Approximate values from a learned model for materials that may not exist (not first-principles results).

Formula & Space group & Theory & Result \\
\hline
LaSrBO6 & P21 & ML-r2SCAN meta-GGA & mean atomic volume 13.5 Å³/atom \\
IrPt2Pd8 & Immm & ML-r2SCAN meta-GGA & maximum plasma frequency 5.31 eV \\
CaCrAs2O7 & P21/c & ML-HSE06 hybrid DFT & estimated lowest direct bandgap 2.75 eV \\
Mn3TeO6 & R3 & ML-r2SCAN+U shifted to the HSE06 gap & index of refraction for c-polarized light (589 nm) 2.06 \\